Estimates for ideal, clean interfaces

According to ML-estimated r²SCAN+rVV10, tetragonal Ta2B(001) deposited on cubic ScS(100) has a work of separation W_sep of 2.2 J/m2. At the ML-estimated r²SCAN+rVV10 level, orthorhombic CrB(111) deposited on tetragonal LaOCl(001) (remark: this method failed a lab check: work of separation) shows a work of separation W_sep of 0.5 J/m2. According to ML-estimated r²SCAN+rVV10, the Be(0001)–NbN(001) interface (remark: this method has passed no lab check, and failed one on pairs that react) has a work of separation W_sep of 2.1 J/m2. According to ML-estimated r²SCAN+rVV10, orthorhombic Cu2GeTe3(010) deposited on brownmillerite Ba2In2O5(100) (remark: this method failed a lab check: work of separation) has a work of separation W_sep of 1.7 J/m2. According to ML-estimated r²SCAN+rVV10, hexagonal Tm(10-10) deposited on orthorhombic Si2N2O(110) (remark: this method failed a lab check: work of separation) has a work of separation W_sep of 3.3 J/m2. According to ML-estimated r²SCAN+rVV10, tetragonal Ta4N5(001) deposited on TiSi2(010) (Cmcm) has a work of separation W_sep of 3.2 J/m2. At the ML-estimated r²SCAN+rVV10 level, bcc V(110) deposited on hexagonal CdS(10-10) (remark: this method failed a lab check: work of separation) shows a work of separation W_sep of 2.2 J/m2. At the ML-estimated r²SCAN+rVV10 level, orthorhombic Pd7Se4(100) deposited on orthorhombic ZrGe2(010) shows a work of separation W_sep of 3 J/m2. According to ML-estimated r²SCAN+rVV10, orthorhombic CoGe2(111) deposited on cubic Cu3Au(100) has a work of separation W_sep of 2.7 J/m2. At the ML-estimated r²SCAN+rVV10 level, monoclinic TaSe3(001) deposited on half-Heusler LiZnN(110) (remark: this method failed a lab check: work of separation) shows a work of separation W_sep of 1 J/m2. According to ML-estimated r²SCAN+rVV10, cubic PbSe(111) deposited on cubic CdF2(111) has a work of separation W_sep of 0.4 J/m2. At the ML-estimated r²SCAN+rVV10 level, hexagonal NbN(10-12) deposited on cubic GeTe(110) (remark: this method failed a lab check: work of separation) shows a work of separation W_sep of 2.4 J/m2. At the ML-estimated r²SCAN+rVV10 level, chalcopyrite CuInTe2(001) deposited on pyrite-type PtAs2(110) shows a work of separation W_sep of 1.3 J/m2. At the ML-estimated r²SCAN+rVV10 level, cubic GaSb(110) deposited on tetragonal HgI2(001) shows a work of separation W_sep of 0.2 J/m2. At the ML-estimated r²SCAN+rVV10 level, orthorhombic Ti9Se2(010) deposited on tetragonal SrO2(001) (remark: this method failed a lab check: work of separation) shows a work of separation W_sep of 4.8 J/m2. At the ML-estimated r²SCAN+rVV10 level, the Rh(111)–LaB6(111) interface (remark: this method has passed no lab check, and failed one on pairs that react) shows a work of separation W_sep of 3.4 J/m2. At the ML-estimated r²SCAN+rVV10 level, fcc Pt(100) deposited on tetragonal AcOBr(001) (remark: this method failed a lab check: work of separation) shows a work of separation W_sep of 0.7 J/m2. At the ML-estimated r²SCAN+rVV10 level, β-Ta2N(10-10) deposited on orthorhombic HfSi2(001) shows a work of separation W_sep of 3.3 J/m2. At the ML-estimated r²SCAN+rVV10 level, perovskite LaRhO3(110) deposited on trigonal SiO2(10-10) shows a work of separation W_sep of 2.4 J/m2. According to ML-estimated r²SCAN+rVV10, trigonal CdAs2O6(10-12) deposited on rhombohedral AlF3(01-12) has a work of separation W_sep of 1 J/m2. At the ML-estimated r²SCAN+rVV10 level, tetragonal CoGa3(001) deposited on orthorhombic TiGe2(010) shows a work of separation W_sep of 2.7 J/m2. According to ML-estimated r²SCAN+rVV10, cubic Cu3Au(110) deposited on monoclinic TaSb2(20-1) has a work of separation W_sep of 2.1 J/m2. According to ML-estimated r²SCAN+rVV10, tetragonal TiSb2(112) deposited on cubic NiMnSb(111) has a work of separation W_sep of 2.4 J/m2. At the ML-estimated r²SCAN+rVV10 level, rhombohedral RbHoS2(0001) deposited on tetragonal K2HgO2(110) shows a work of separation W_sep of 0.2 J/m2. At the ML-estimated r²SCAN+rVV10 level, orthorhombic Pt2Ge3(001) deposited on cubic CuBr(110) (remark: this method failed a lab check: work of separation) shows a work of separation W_sep of 0.7 J/m2. At the ML-estimated r²SCAN+rVV10 level, I4/mmm RbAgO(110) on R-3m KLaS2(0001) shows a work of separation W_sep of 0.4 J/m2. According to ML-estimated r²SCAN+rVV10, bcc Cr(110) deposited on hexagonal WC(11-20) has a work of separation W_sep of 4.7 J/m2. According to ML-estimated r²SCAN+rVV10, hexagonal YCu5(10-10) deposited on monoclinic Ni3Sn4(001) has a work of separation W_sep of 2.5 J/m2. At the ML-estimated r²SCAN+rVV10 level, rhombohedral KLaO2(0001) deposited on hexagonal MoTe2(0001) shows a work of separation W_sep of 0.2 J/m2. According to ML-estimated r²SCAN+rVV10, fcc Co(111) deposited on hexagonal BaAg5(0001) has a work of separation W_sep of 2.4 J/m2. At the ML-estimated r²SCAN+rVV10 level, tetragonal BaTiO3(100) deposited on cubic NaBr(100) shows a work of separation W_sep of 1 J/m2. According to ML-estimated r²SCAN+rVV10, P21/c Pd7Se2(100) on C2/c Pd5B2(100) has a work of separation W_sep of 3.3 J/m2.